Approximate values from a learned model for known or invented materials

ML-r²SCAN with HSE06 band edges run on octalithium plumbate (Li8PbO6) (space group R-3, no. 148), F at the O position (F_{O}) (remark: further charges may be stable) finished: (0/-) level's depth below the conduction band minimum = 0.72 eV
ML-HSE06 run on AlTaO4 (space group C2/m), W on Ta's site (remark: further charges may be stable) finished: (0/-) level's depth below the conduction band minimum = 0.46 eV
ML-HSE06 run on AlSCN (space group P63mc, no. 186), N-on-S antisite (N_{S}) (remark: further charges may be stable) finished: (0/-) level's depth below the conduction band minimum = 2.72 eV
ML-HSE06 run on GaScS3 (space group Cmc21, no. 36), S-on-Sc antisite (S_{Sc}) (remark: further charges may be stable) finished: (0/-) level's depth below the conduction band minimum = 1.58 eV